| Compound | Functional | Remark | Electron barrier [eV] |
|---|---|---|---|
| Hf4CuSi4 contact on 6H-SiC(0001) | ML-r2SCAN with HSE06 band edges | this method failed a lab check | 0.74 |